| formula | theory | remark | electron barrier [eV] |
|---|---|---|---|
| LaZn(111) (Pm-3m) deposited on MgSb2O6(001) (P42/mnm) | ML-r2SCAN+rVV10 with HSE06 band edges | this method failed a lab check | -0.05 |
| Pm-3m NiAl(110) on Pna21 BeSiN2(100) | ML-r2SCAN+rVV10 with HSE06 band edges | this method failed a lab check | 3.57 |
| RhSi(111) (P213) deposited on CuAlTe2(110) (I-42d) | ML-r2SCAN+rVV10 with HSE06 band edges | this method failed a lab check | 1.48 |
| Fm-3m Cu(110) on P42/mnm SnO2(101) | ML-r2SCAN+rVV10 with HSE06 band edges | this method failed a lab check | 0.01 |
| Bi(01-12) (R-3m) deposited on Ba3P14(011) (P21/c) | ML-r2SCAN+rVV10 with HSE06 band edges | this method failed a lab check | 0.88 |
| RuAl(100) (Pm-3m) deposited on RbDyO2(10-11) (R-3m) | ML-r2SCAN+rVV10 with HSE06 band edges | this method failed a lab check; 4f levels left out | 1.61 |
| Fm-3m Cu(100) on P212121 Ag2SiO3(010) | ML-r2SCAN+rVV10 with HSE06 band edges | this method failed a lab check | 0.56 |
| Pm-3m TiIr3(110) on Pnma GdGaO3(001) | ML-r2SCAN+rVV10 with HSE06 band edges | this method failed a lab check; 4f levels left out | 2.79 |
| Al(111) (Fm-3m) deposited on MgF2(101) (P42/mnm), lattice match 2 | ML-r2SCAN+rVV10 with HSE06 band edges | this method failed a lab check | 2.61 |
| Ni3P(110) (I-4) deposited on CaPtO3(110) (Cmcm) | ML-r2SCAN+rVV10 with HSE06 band edges | this method failed a lab check | 2.10 |
| LiTl(110) (Pm-3m) deposited on KDyS2(0001) (R-3m) | ML-r2SCAN+rVV10 with HSE06 band edges | this method failed a lab check; 4f levels left out | 2.71 |
| Cu(110) (Fm-3m) deposited on NaAlF4(010) (Cmcm) | ML-r2SCAN+rVV10 with HSE06 band edges | this method failed a lab check | 2.82 |
| PtSn(10-10) (P63/mmc) deposited on GaO2H(100) (Pnma) | ML-r2SCAN+rVV10 with HSE06 band edges | this method failed a lab check | 0.82 |
| LaZn(110) (Pm-3m) deposited on PdSe2(001) (Pbca) | ML-r2SCAN+rVV10 with HSE06 band edges | this method failed a lab check | 0.30 |
| BaAg2(011) (Imma) deposited on Na4OI2(001) (I4/mmm) | ML-r2SCAN+rVV10 with HSE06 band edges | this method failed a lab check | 0.58 |
| ZrNi3(10-10) (P63/mmc) deposited on Ca3Ti2O7(100) (Cmc21) | ML-r2SCAN+rVV10 with HSE06 band edges | this method failed a lab check | 0.33 |
| PtSn(10-11) (P63/mmc) deposited on CuInTe2(110) (I-42d) | ML-r2SCAN+rVV10 with HSE06 band edges | this method failed a lab check | 0.40 |
| P4/nmm CuMnAs(100) on Pnma Cd2GeAs4(100), fit 2 | ML-r2SCAN+rVV10 with HSE06 band edges | this method failed a lab check | 0.50 |
| RhSi(110) (P213) deposited on Lu2O3(110) (Ia-3) | ML-r2SCAN+rVV10 with HSE06 band edges | this method failed a lab check | 1.96 |
| V2AlC(0001) (P63/mmc) deposited on RbSmSe2(10-11) (R-3m) | ML-r2SCAN+rVV10 with HSE06 band edges | this method failed a lab check; 4f levels left out | 0.49 |
| CuAu(001) (P4/mmm) deposited on Ba3TiS5(001) (I4/mcm) | ML-r2SCAN+rVV10 with HSE06 band edges | this method failed a lab check | 0.59 |
| Fm-3m NdSb(100) on Fm-3m YN(100) | ML-r2SCAN+rVV10 with HSE06 band edges | this method failed a lab check; 4f levels left out | 0.10 |
| Fe3Al(111) (Fm-3m) deposited on CdGeAs2(110) (I-42d) | ML-r2SCAN+rVV10 with HSE06 band edges | this method failed a lab check | 0.03 |
| P63/mmc Hf(10-10) on P6322 BaAl2O4(0001) | ML-r2SCAN+rVV10 with HSE06 band edges | this method failed a lab check | 0.93 |